Estimates from a network trained on simulations for possibly hypothetical materials

We ran an ML model of a learned potential on amorphous Sb26Te60Ge14 and found that its mass density is 5.8 g/cc. We ran ML-r²SCAN+rVV10 with HSE06 band edges on P4/nmm BaHfN2(001) on P63mc BeO(10-10) and found that its valence band step from BeO to BaHfN2 is 4.2 eV.